Estimates, from a fitted model

For each compound: ML-estimated E_g [eV]; ML-estimated volume per atom [Å³/atom]; ML-estimated shear modulus [GPa]; ML-estimated heat conductivity [W/(m K)]
Y3GaSe0.08S5.92 = 2.81 22.6 31.1 1.79
Gd2HgO4 (C2/m) = 3.64 15.62 40.4 2.52
Li0.9Mn0.1SiB6 = 2.03 8.93 143 17.7
Mn3Ge2O8 = 2.09 10.93 58 3.64
BaYAsO (P4/nmm) = 1.44 24.1 35.0 2.32
SmBiSSeO = 0.58 22.4 31.9 1.23
Li3Y0.99Ce0.01P2O8 = 8.08 11.09 46.1 2.73
Sn0.0606Ge0.9494Te = 0.64 27.6 19.4 1.41
Ca3Ti2O8 = 3.54 11.88 81 2.56
Co2S3 (cobalt(III) sulfide) = 0.52 14.78 60 7.7
CuGeO2.76S0.24 = 2.82 13.47 28.3 2.12
BaGd2Ti3O10 (C222) = 3.36 12.67 77 1.50
Ge2S3 = 2.44 23.3 14.1 3.04
Cu2ZnSn0.2Si0.8S4 = 2.52 18.57 33.6 2.05
Be0.87Mg0.13Te = 2.89 23.5 33.5 15.0
Al2O2.97Ni0.03 = 6.63 8.69 149 20.3
Sr2ZrGe2Se7 = 1.63 26.7 19.0 0.66
WS0.6O0.4Se = 1.58 18.39 41.6 14.1
BaS0.6O0.4F = 2.86 21.2 24.4 1.33
TaS2IO7 = 3.14 16.77 16.8 2.68
MgSnAg2Se4 (I222) = 1.56 26.7 13.0 0.58
Eu3Cu6V3P2O21 = 1.97 12.22 41.1 2.09
SrHgSiS4 = 3.23 23.9 20.6 0.72
SmMg0.75Co0.25AsO = 1.19 17.75 49.7 2.28